crystal  method  remark  work of separation [J/m²]
Fm-3m PaAs(100) on Fd-3m LiGa(111)  ML-r2SCAN+rVV10  this method failed a lab check  1.2
tetragonal MoSe₂ (100)/orthorhombic KCuO₂ (010)  ML-r2SCAN+rVV10  this method failed a lab check  0.2
cubic V₃Sb (100)/cubic CdF₂ (111)  ML-r2SCAN+rVV10  this method failed a lab check  1.8
cubic PbSe (110)/cubic GaAs (110)  ML-r2SCAN+rVV10  this method failed a lab check  0.6